Estimated by a model fitted to DFT

formula; space group; system; functional; binding energy associated with Re_Hf(-2) + Sc_Hf(-1) → Re_Hf–Sc_Hf(-3) [eV]
HfZrO4; Pc; substitutional Sc on the Hf site immediately neighbouring the Re-on-Hf substitution, an ordered alloy; ML-estimated HSE06; -0.18